A machine-learned model estimated all of the following values to approximate the stated functional; they are not calculations or measurements. Some random noise has been added.

Next is interstitial F added to the vacancy-dopant cluster NV in Ge (Fd-3m), where ML-estimated HSE06 puts the neutral-interstitial binding energy at 2.4 eV.
The ML-estimated r2SCAN number for the work of separation after relaxation of Ag(001) in contact with polar orthorhombic hafnia-type HfO2(210) across an interface containing 11.4 atoms/nm² of P (remark: not checked against measurements) is 0.5 J/m2.
For the first-neighbour pair formed by Hf at a site normally held by Ge and interstitial Al in SiGe, ML-estimated HSE06 gives the complex binding energy (sum of the two neutral formation energies minus that of the neutral pair) as about 3.4 eV.
For an interface holding O at an areal density of 4.5 nm^-2 between Cu(111) and Sr-ended SrZrO3(101) (orthorhombic perovskite structure) (remark: not checked against measurements), the film-substrate work of separation (including relaxation, with the impurity remaining on the surface where it is more stable) at the ML-estimated r2SCAN level of theory is 1.2 J/m2.
As for Mn at an interstitial site at the plane of contact between Rh2Ge and SiGe(001) (remark: an idealized interface), the dopant segregation energy with ML-estimated r2SCAN comes out at -2.05 eV.
According to ML-estimated HSE06, the binding energy (separated minus paired, all defects neutral) for a defect pair in Si (Fd-3m) with one Al atom in an interstitial position next to Ge occupying one Si site equals 0.2 eV.
This section concerns the Si vacancy paired with substitutional Cd on the Si site at nearest-neighbour distance in SiGe, whose pair binding energy (energy of the isolated neutral defects minus that of the neutral pair) in ML-estimated HSE06 is about 2.0 eV.
Entry for the first-neighbour pair formed by the Pt-on-Si substitution and Ni at a site normally held by Si in 3C-SiC: ML-estimated HSE06 neutral-state binding energy = 1.13 eV.
